Neural-network predictions for materials that may not exist (not simulated directly)

ML-HSE06 + SOC run on In₀.₅Al₀.₁₈₇₅Ga₀.₃₁₂₅As/InP interface, strained to Cd₀.₀₆₂₅Mg₀.₉₃₇₅Se (110) (remark: this method failed a lab check) finished: VBM of the first layer relative to the second layer = 0.4 eV
ML-r²SCAN run on triclinic Cu₄NiC₂S₇ [No. 1], neutral vacant Cu site (Va_Cu), Cu-rich limit finished: E_form = 0.5 eV
ML-r²SCAN run on monoclinic La₅Sb₅Rh₂Au₃ [No. 15], (110) slab finished: surface energy = 0.9 J m⁻²
ML-r²SCAN+rVV10 run on Ir(001) on BaO-ended BaSnO₃(001) (remark: this method failed a lab check) finished: reversible work per unit area to separate the interface into two free surfaces = 1.0 J m⁻²
ML-RPBE run on Y2Cu3Ga6 [P-62m], (0001) surface finished: RPBE adsorption energy of OOH = 2.1 eV
ML-r²SCAN run on Pd [Fm-3m], dilute Bi solute finished: heat of solution with respect to the pure elemental solute = -1.0 eV
ML-r²SCAN, quasi-harmonic to first order run on trigonal Ca₂ZnC₆ [No. 164] finished: mean linear thermal expansion coefficient at 300 K from r2SCAN = 13 ppm/K
ML-r²SCAN with HSE06 band edges run on Ca2CoO3 [Pnma], interstitial Co, in the growth that favours it most (remark: further charges may be stable) finished: formation energy ΔEf with the Fermi level at the center of the bandgap = 3.6 eV